Predictions of a model fitted to DFT for known or invented materials:

Calculations on Co_O in CuMgO2 [#141] with ML-r2SCAN with HSE06 band edges (remark: further charges may be stable) yield an acceptor ionization energy (-/0) of 2.41 eV.
With ML-r2SCAN+rVV10 with HSE06 band edges, we obtain for a Ti substitutional on Si in monoclinic SiSeS [P2$_1$/c] (remark: further charges may be stable) an acceptor ionization energy (-/0) of 2.56 eV.
Calculations on a Mn substitutional on Ga in monoclinic Ga$_4$SiO$_8$ [C2/m] with ML-HSE06 (remark: further charges may be stable) yield an acceptor ionization energy (-/0) of 2.58 eV.
Calculations on Mg on O's site in KCa4(BO3)3 [Ama2] with ML-DD-RSH-CAM (remark: further charges may be stable) yield an acceptor ionization energy (-/0) of 6.38 eV.
With ML-HSE06, we obtain for a Ge self-interstitial in rhombohedral Cd$_9$In$_{14}$GeS$_{32}$ [R3m] (remark: further charges may be stable) an acceptor ionization energy (-/0) of 1.77 eV.
Calculations on an As vacancy defect in cubic LuGa$_3$As$_4$ [P-43m] with ML-DD-RSH-CAM (remark: further charges may be stable) yield an acceptor ionization energy (-/0) of 0.94 eV.
With ML-DD-RSH-CAM, we obtain for Se vacancy in CaCuScTe2Se [Cmcm] (remark: further charges may be stable) an acceptor ionization energy (-/0) of 1.11 eV.
Calculations on Sc on the Ca site in monoclinic CaAgScSe$_3$ [P2$_1$/m] with ML-HSE06 (remark: further charges may be stable) yield an acceptor ionization energy (-/0) of 1.36 eV.
With ML-r2SCAN with HSE06 band edges, we obtain for a Br substitutional on O in cubic Mg$_6$VO$_8$ [Fm-3m] (remark: further charges may be stable) an acceptor ionization energy (-/0) of 3.32 eV.
With ML-DD-RSH-CAM, we obtain for In vacancy in CdIn31P31Te [R3m] (remark: further charges may be stable) an acceptor ionization energy (-/0) of 0.90 eV.
With ML-r2SCAN with HSE06 band edges, we obtain for a Ti substitutional on Nb in monoclinic double perovskite Sr$_2$InNbO$_6$ (remark: further charges may be stable) an acceptor ionization energy (-/0) of 1.14 eV.
With ML-r2SCAN with HSE06 band edges, we obtain for a C substitutional on P in cubic ordered Ga$_{0.875}$Al$_{0.125}$P [F-43m] (remark: further charges may be stable) an acceptor ionization energy (-/0) of 0.04 eV.
Calculations on V_Ag in Ag2ZnGeS4 [#82] with ML-HSE06 (remark: further charges may be stable) yield an acceptor ionization energy (-/0) of 0.08 eV.
Calculations on O vacancy in KNiV3O9 [P-6c2] with ML-r2SCAN with HSE06 band edges (remark: further charges may be stable) yield an acceptor ionization energy (-/0) of 3.42 eV.
With ML-r2SCAN with HSE06 band edges, we obtain for Zn vacancy in Li2ZnSiS4 [I-4] (remark: further charges may be stable) an acceptor ionization energy (-/0) of 1.34 eV.
With ML-HSE06, we obtain for a N substitutional on O in monoclinic Bi$_{14}$O$_{16}$(SeO$_4$)$_5$ [C2] (remark: further charges may be stable) an acceptor ionization energy (-/0) of 1.18 eV.
Calculations on an As vacancy defect in monoclinic ordered BeGeAs$_{1.5}$P$_{0.5}$ [C2] with ML-DD-RSH-CAM (remark: further charges may be stable) yield an acceptor ionization energy (-/0) of 0.81 eV.
With ML-HSE06, we obtain for N on O's site in PKU-5 (Al4B6O15) (remark: further charges may be stable) an acceptor ionization energy (-/0) of 3.24 eV.
Calculations on a N substitutional on O in orthorhombic magnesium selenate [Cmcm] with ML-HSE06 (remark: further charges may be stable) yield an acceptor ionization energy (-/0) of 2.90 eV.
With ML-r2SCAN with HSE06 band edges, we obtain for a Mg substitutional on Sc in hexagonal ScAl$_3$C$_3$ [P6$_3$/mmc] (remark: further charges may be stable) an acceptor ionization energy (-/0) of 0.01 eV.
Calculations on a N substitutional on S in monoclinic RuPS [P2$_1$/c] with ML-DD-RSH-CAM (remark: further charges may be stable) yield an acceptor ionization energy (-/0) of 0.46 eV.
Calculations on an Ag self-interstitial in orthorhombic KNd$_2$AgS$_4$ [Cmcm] with ML-HSE06 (remark: further charges may be stable; 4f levels left out) yield an acceptor ionization energy (-/0) of 2.22 eV.
With ML-HSE06, we obtain for a C substitutional on Mn in orthorhombic Mn$_3$Sb$_2$S$_6$ [Cmc2$_1$] (remark: further charges may be stable) an acceptor ionization energy (-/0) of 1.05 eV.
With ML-r2SCAN+rVV10 with HSE06 band edges, we obtain for a Sn substitutional on O in monoclinic B$_6$H$_6$AgNO$_3$Te [P2$_1$/c] (remark: further charges may be stable) an acceptor ionization energy (-/0) of 1.87 eV.